Estimated by a model fitted to DFT

Fm-3m PtIn2(111) on Fm-3m Ca(100) was studied in ML-r2SCAN+rVV10, where its work of separation equals 1.86 J m⁻².
Within ML-r2SCAN+rVV10, a film of P6/mmm AlB2 (0001) on Im-3m Nb (110) is found to have a work of separation of 5.99 J m⁻².
Within ML-r2SCAN+rVV10, P63/mmc Ti(0001) on P63/mmc Sc2O2S(0001) (remark: this method failed a lab check: work of separation) is found to have a work of separation of 2.3 J m⁻².
Within ML-r2SCAN+rVV10, a film of Pnma HfSi (001) on P6_3/mmc Pt2B (0001) is found to have a work of separation of 3.96 J m⁻².
Within ML-r2SCAN+rVV10, the Al (111)–FeB-type TiSi (110) interface (remark: this method has passed no lab check, and failed one on pairs that react) is found to have a work of separation of 2.1 J m⁻².
Within ML-r2SCAN+rVV10, a film of P-3m1 SiTe2 (01-11) on I4/m Hf5Te4 (110) is found to have a work of separation of 1.29 J m⁻².
a film of R-3m NaInSe2 (10-14) on F-43m ZnTe (110) was studied in ML-r2SCAN+rVV10, where its work of separation equals 0.4 J m⁻².
Within ML-r2SCAN+rVV10, a film of Pm-3m NbRh3 (110) on Pnma Sb2Se3 (101) (remark: this method failed a lab check: work of separation) is found to have a work of separation of 2.61 J m⁻².
Within ML-r2SCAN+rVV10, a film of P4/mmm CuAu (001) on P-62m SrAs (10-10) (remark: this method failed a lab check: work of separation) is found to have a work of separation of 1.92 J m⁻².
Within ML-r2SCAN+rVV10, a film of Pm-3m YB6 (111) on R-3m Ba3As2O8 (0001) (remark: this method failed a lab check: work of separation) is found to have a work of separation of 0.8 J m⁻².
Within ML-r2SCAN+rVV10, a film of R-3c LaAlO3 (11-20) on F-43m ZnS (110) is found to have a work of separation of 1.26 J m⁻².
R-3c LaCuO3(10-14) on Cmce BaSiN2(010) was studied in ML-r2SCAN+rVV10 (remark: this method failed a lab check: work of separation), where its work of separation equals 1.21 J m⁻².
Pnma Ir2Si(001) on C2/m Ni3Sn4(001) was studied in ML-r2SCAN+rVV10, where its work of separation equals 2.83 J m⁻².
a film of C2/m NbTe2 (20-1) on Pm-3m CuAu3 (111) was studied in ML-r2SCAN+rVV10, where its work of separation equals 0.98 J m⁻².
Within ML-r2SCAN+rVV10, the Pt (111)–ZrO2 (111) (baddeleyite type) interface (remark: this method failed a lab check: a work of adhesion's change between two substrates) is found to have a work of separation of 1.24 J m⁻².
Within ML-r2SCAN+rVV10, a film of Pm-3m TlBr (110) on F-43m GaN (110) is found to have a work of separation of 0.66 J m⁻².
Within ML-r2SCAN+rVV10, a film of Im-3m Nb (110) on Pm-3m ErMg (110) is found to have a work of separation of 2.94 J m⁻².
a film of Pm-3m ScAl3 (100) on Fm-3m HfO2 (111) was studied in ML-r2SCAN+rVV10 (remark: this method failed a lab check: work of separation), where its work of separation equals 1.14 J m⁻².
Within ML-r2SCAN+rVV10, a film of P-1 Ca2V2O7 (001) on Fd-3m C (111) is found to have a work of separation of 1.78 J m⁻².
a film of Pm-3m BaNbO3 (100) on Cmcm TiSi2 (010) was studied in ML-r2SCAN+rVV10, where its work of separation equals 2.38 J m⁻².
Within ML-r2SCAN+rVV10, a film of I4/mmm MoSi2 (110) on I4/mmm WSi2 (001) is found to have a work of separation of 3.19 J m⁻².
a film of Fm-3m Ag (110) on R-3m LiCoO2 (10-14) was studied in ML-r2SCAN+rVV10 (remark: this method failed a lab check: work of separation), where its work of separation equals 1.16 J m⁻².
Within ML-r2SCAN+rVV10, a film of R-3m RbLuO2 (0001) on P4/nmm ThOTe (001) is found to have a work of separation of 0.31 J m⁻².
a film of Fd-3m HfW2 (100) on C222_1 Y3TaO7 (010) was studied in ML-r2SCAN+rVV10 (remark: this method failed a lab check: work of separation), where its work of separation equals 2 J m⁻².
Within ML-r2SCAN+rVV10, a film of P6/mmm YGa2 (10-11) on P6_3/mmc Ti2AlC (0001) is found to have a work of separation of 3.31 J m⁻².
Within ML-r2SCAN+rVV10, a film of Im-3m Nb (111) on P-3m1 Pr2O2Se (01-11) (remark: this method failed a lab check: work of separation) is found to have a work of separation of 1.83 J m⁻².
Within ML-r2SCAN+rVV10, a film of Pm-3m KTaO3 (110) on P6_3/mmc CuScO2 (11-22) is found to have a work of separation of 1.68 J m⁻².
Within ML-r2SCAN+rVV10, a film of Fm-3m Pd (100) on Fm-3m NaBr (100) (remark: this method failed a lab check: work of separation) is found to have a work of separation of 0.71 J m⁻².
Within ML-r2SCAN+rVV10, a film of Pm-3m NbRh3 (100) on I4_1/amd YSi2 (103) is found to have a work of separation of 4.97 J m⁻².
a film of P6_3/m LaBr3 (10-10) on I4/m Ga2Te5 (100) was studied in ML-r2SCAN+rVV10, where its work of separation equals 0.23 J m⁻².
Within ML-r2SCAN+rVV10, a film of P6_3/mmc Mo2GaC (0001) on P6/mmm SrPd5 (11-21) is found to have a work of separation of 4.03 J m⁻².
a film of Fd-3m LaRu2 (110) on Pnma CaSnO3 (100) was studied in ML-r2SCAN+rVV10 (remark: this method failed a lab check: work of separation), where its work of separation equals 2.88 J m⁻².